Estimates, from a fitted model

For each compound: ML-estimated refractive index; ML-estimated polycrystalline bulk modulus [GPa]; ML-estimated Debye characteristic temperature [kelvins]; ML-estimated Young modulus [GPa]
CaFeZr2O6 2.1 163 522 190
NaPbF3 1.6 41.8 249 50
Mg0.0504Zn0.0126Zr0.063Al0.874N (P63mc) 2.2 186 831 270
EuBr2 1.8 28.8 162 32